These calculated values have been blurred a little, so none is exact

Task: estimate the approximate r2SCAN result for v_Ag-mediated Cr_Ag diffusion in fcc Ag.
Answer: migration barrier (in all three dimensions) 0.5 eV

Q: What does approximate HSE06 give for diffusion of interstitial sodium in cuprite Cu2O (charge state +1)?
A: The migration barrier (in all three dimensions) is 0.25 eV.

Q: What does approximate r2SCAN give for Cr migration by the vacancy mechanism in Ta (Im-3m) (bcc, on Ta's site, paired with a vacancy of Ta)?
A: The migration barrier (in all three dimensions) is 1.06 eV.

Task: estimate the approximate r2SCAN result for v_Ti-mediated Re_Ti diffusion in C54 TiSi2 (remark: In r2SCAN the search met a form with two or more host atoms on other elements' sites, 1.6 eV under the path's top).
Answer: migration barrier (in all three dimensions) 5.37 eV

Q: What does approximate HSE06 give for diffusion of interstitial germanium in bulk 2H-WSe2 (charge state +2) (remark: r2SCAN's barrier changed by -0.14 eV from the smaller supercell to the larger, so it may not be converged in the cell's size)?
A: The migration barrier (within the (0 0 1) plane) is 0.86 eV.

Task: estimate the approximate r2SCAN result for Cl migration by the interstitial mechanism in La2O3 (P-3m1) (hexagonal, charge -1) (remark: In r2SCAN a form with the displaced host atom further from the guest, or the host further rearranged, lies up to 0.4 eV below the lowest compact form).
Answer: migration barrier (within the (0 0 1) plane) 0.73 eV

Q: What does approximate r2SCAN give for diffusion of interstitial manganese in zinc-blende InP (charge state +2, unpaired electrons: 5)?
A: The migration barrier (in all three dimensions) is 1 eV.

Q: What does approximate r2SCAN give for v_Ti-mediated Ga_Ti diffusion in rock-salt TiC (remark: The search reached its limit of time before it had tried every likely hop, so a lower path is likelier than usual; In r2SCAN the search met a form with two or more host atoms on other elements' sites, 3.9 eV under the path's top; The C atoms round a vacancy of Ti can bond to each other in many ways, of which a search meets only some)?
A: The migration barrier (in all three dimensions) is 6.24 eV.

Q: What does approximate r2SCAN give for Pd migration by the interstitial mechanism in Y3Al5O12 (Ia-3d) (garnet, charge +2)?
A: The migration barrier (in all three dimensions) is 0.43 eV.

Task: estimate the approximate r2SCAN result for diffusion of interstitial vanadium in β-Ga2O3 (charge state +3, unpaired electrons: 2) (remark: In r2SCAN a form with the displaced host atom further from the guest, or the host further rearranged, lies up to 0.2 eV below the lowest compact form).
Answer: migration barrier (along [0 0 1]) 0.42 eV

Q: What does approximate r2SCAN give for v_Ni-mediated Pt_Ni diffusion in fcc Ni?
A: The migration barrier (in all three dimensions) is 1.53 eV.

Task: estimate the approximate HSE06 result for v_Sc-mediated Al_Sc diffusion in bixbyite Sc2O3 (charge state -3).
Answer: migration barrier (in all three dimensions) 2.43 eV